Compound  Space group  Theory  Predicted bandgap [eV]
BaZr(PO4)2  C2/m  ML-hybrid DFT (HSE06)  6.07
Cu2K6Se19Y6Zr3  Pca2_1, No. 29  ML-hybrid DFT (HSE06)  1.75
Sr2ThZrO6  I4/m  ML-hybrid DFT (HSE06)  5.56
BaSn3GeO9  P4/m  ML-G0W0 with spin-orbit coupling  4.17
Br6H18N18RuSr2  P-1, No. 2  ML-hybrid DFT (HSE06)  2.80
Li2Ge4PbW4Se3S11  R3m  ML-hybrid DFT (HSE06)  1.29
InLa3Ru4  Pmmm, No. 47  ML-hybrid DFT (HSE06)  0.00
Ge2HgIn2P4Si3  Cc, No. 9  ML-hybrid DFT (HSE06)  1.38